Machine-learning estimates, not calculations

When a FeAs$_2$(001)/CaWO$_4$(101) junction is calculated with surrogate r²SCAN+rVV10, the interfacial work of separation is 0.7 J/m^2.

When Fm-3m RbCl(100) on F-43m GaN(110) is calculated with surrogate r²SCAN+rVV10, the interfacial work of separation is 0.6 J/m^2.

We ran surrogate r²SCAN+rVV10 on a PtGe$_2$(110)/PtCoO$_2$(0001) junction and found that its interfacial work of separation is 4.2 J/m^2.

We ran surrogate r²SCAN+rVV10 on I4/mcm Ta2B(001) on P6/mmm VB2(10-12) and found that its interfacial work of separation is 5.8 J/m^2.